ML-r2SCAN predicts that crystalline ZrRh deposited on a-HfO2, with 7 interfacial O atoms per nm² (remark: a learned potential made the glass; this method failed a lab check) has a Φm,eff of 4.0 eV. ML-r2SCAN gives crystalline Mo3ZnC4 deposited on a-ZrO2, with 7 interfacial O atoms per nm² (remark: a learned potential made the glass; this method failed a lab check) a Φm,eff of 4.4 eV. ML-r2SCAN predicts that Mn3Ba deposited on a-ZrO2, with 4.5 interfacial O atoms per nm² (remark: a learned potential made the glass; this method failed a lab check) has a Φm,eff of 3.6 eV. ML-r2SCAN predicts that crystalline WPdN2 on amorphous ZrO2 with 4.5 O/nm² between them (remark: a learned potential made the glass; this method failed a lab check) has a Φm,eff of 5.0 eV. ML-r2SCAN predicts that crystalline W3MoC4 deposited on a-HfO2 (remark: a learned potential made the glass; this method failed a lab check) has a Φm,eff of 4.2 eV. ML-r2SCAN gives Cu3Mo on amorphous Al2O3 (remark: a learned potential made the glass; this method failed a lab check) a Φm,eff of 4.0 eV. ML-r2SCAN predicts that CoPd deposited on a-ZrO2 (remark: a learned potential made the glass; this method failed a lab check) has a Φm,eff of 4.7 eV. ML-r2SCAN predicts that BiOs deposited on a-HfO2, with 4.5 interfacial O atoms per nm² (remark: a learned potential made the glass; this method failed a lab check) has a Φm,eff of 4.8 eV. ML-r2SCAN predicts that Mo3Ta on amorphous ZrO2 (remark: a learned potential made the glass; this method failed a lab check) has a Φm,eff of 4.0 eV. ML-r2SCAN gives largely disordered SrV on amorphous Al2O3 with 4.5 O/nm² between them (remark: a learned potential made the glass; this method failed a lab check) a Φm,eff of 3.0 eV. ML-r2SCAN gives crystalline Hf3AgC4 deposited on a-ZrO2, with 7 interfacial O atoms per nm² (remark: a learned potential made the glass; this method failed a lab check) a Φm,eff of 3.8 eV. ML-r2SCAN gives PbTi deposited on a-ZrO2 (remark: a learned potential made the glass; this method failed a lab check) a Φm,eff of 3.9 eV. ML-r2SCAN gives MnTi deposited on a-Al2O3 (remark: a learned potential made the glass; this method failed a lab check) a Φm,eff of 3.7 eV. ML-r2SCAN gives La3Be on amorphous SiO2 (remark: a learned potential made the glass; this method failed a lab check) a Φm,eff of 3.1 eV. ML-r2SCAN predicts that crystalline Ta3Hf deposited on a-HfSiO4 (remark: a learned potential made the glass; this method failed a lab check) has a Φm,eff of 4.1 eV. ML-r2SCAN predicts that crystalline W3Ag deposited on a-Al2O3, with 2 interfacial O atoms per nm² (remark: a learned potential made the glass; this method failed a lab check) has a Φm,eff of 4.4 eV. ML-r2SCAN gives AuPt deposited on a-Al2O3 (remark: a learned potential made the glass; this method failed a lab check) a Φm,eff of 5.2 eV. ML-r2SCAN predicts that crystalline BiAlN2 deposited on a-HfO2, with 4.5 interfacial O atoms per nm² (remark: a learned potential made the glass; this method failed a lab check) has a Φm,eff of 4.6 eV. ML-r2SCAN predicts that CoZr deposited on a-ZrO2, with 4.5 interfacial O atoms per nm² (remark: a learned potential made the glass; this method failed a lab check) has a Φm,eff of 3.7 eV. ML-r2SCAN gives La3Pb on amorphous Al2O3 (remark: a learned potential made the glass; this method failed a lab check) a Φm,eff of 3.4 eV. ML-r2SCAN gives CrTa deposited on a-HfO2, with 7 interfacial O atoms per nm² (remark: a learned potential made the glass; this method failed a lab check) a Φm,eff of 4.2 eV. ML-r2SCAN predicts that crystalline Ti3W on amorphous ZrO2 (remark: a learned potential made the glass; this method failed a lab check) has a Φm,eff of 3.6 eV. ML-r2SCAN gives Tc3Mo on amorphous SiO2 (remark: a learned potential made the glass; this method failed a lab check) a Φm,eff of 4.1 eV. ML-r2SCAN predicts that Ru3Os on amorphous Al2O3 (remark: a learned potential made the glass; this method failed a lab check) has a Φm,eff of 4.5 eV.